Approximate values from a learned model for known or invented materials:

ML-DFT-r2SCAN run on TaPd5Ag2 [I4/mmm] finished: G-modulus = 64 GPa
ML-DFT-PBEsol run on MgZn3 [Pm-3m] finished: G-modulus = 20.6 GPa
ML-DFT-r2SCAN run on tetragonal ZrMgCu2Al2 [I-42d] finished: G-modulus = 62 GPa
ML-DFT-r2SCAN run on orthorhombic Sr3CrN3 [Cmcm] finished: G-modulus = 42.5 GPa
ML-DFT-r2SCAN run on tetragonal Al4Sb2Te3 [P-4m2] finished: G-modulus = 22.7 GPa
ML-DFT-r2SCAN run on tetragonal Tb2CoSn6 [I41md] finished: G-modulus = 38.3 GPa
ML-DFT-r2SCAN run on orthorhombic Li5Mg4Bi6 [Immm] finished: G-modulus = 15.1 GPa
ML-DFT-r2SCAN run on orthorhombic Ca3Zn9Ga2 [Immm] finished: G-modulus = 34.0 GPa
ML-r2SCAN+rVV10 run on monoclinic Bi24MoSb7S48 [Cm] finished: G-modulus = 15.0 GPa
ML-DFT-r2SCAN run on rhombohedral Ca2Sc3Pt [R-3m] finished: G-modulus = 23.2 GPa
ML-DFT-r2SCAN run on HfZr2V4WAu2C7 [C2] finished: G-modulus = 117 GPa
ML-DFT-r2SCAN run on rhombohedral Tl2Pb2S3 [R-3m] finished: G-modulus = 15.4 GPa
ML-DFT-r2SCAN run on K2MoF5 [P212121] finished: G-modulus = 14.1 GPa
ML-DFT-r2SCAN run on orthorhombic Y12Mg8Al3ZnRu12 [Amm2] finished: G-modulus = 39.7 GPa
ML-r2SCAN+U run on tetragonal Nd2MgO4 [I4/mmm] finished: G-modulus = 91 GPa
ML-r2SCAN+rVV10 run on TiMnPtAl [F-43m] finished: G-modulus = 127 GPa
ML-DFT-r2SCAN run on monoclinic SrAlGeN3 [P21] finished: G-modulus = 89 GPa
ML-r2SCAN+U run on monoclinic GaBi3O6 [P2/c] finished: G-modulus = 28.7 GPa
ML-DFT-r2SCAN run on rhombohedral Lu3Fe4 [R-3] finished: G-modulus = 32.1 GPa
ML-r2SCAN+rVV10 run on hexagonal BaSrLaPt [P63mc] finished: G-modulus = 6.9 GPa
ML-DFT-r2SCAN run on hexagonal LaPd4B [P6/mmm] finished: G-modulus = 54 GPa
ML-DFT-r2SCAN run on orthorhombic Y4Ni3Zn [Pmm2] finished: G-modulus = 21.3 GPa
ML-DFT-PBEsol run on CuGa2Al5 [Cmcm] finished: G-modulus = 26.0 GPa
ML-DFT-r2SCAN run on Y3CuN [Cmcm] finished: G-modulus = 40.3 GPa